Calculated results with some random noise added

β-Ga2O3 in C2/m, Hf on Ga's site next to Hf on Ga's site by approximate HSE06 hybrid DFT -> binding energy (positive if they attract) (between neutral defects) -0.56 eV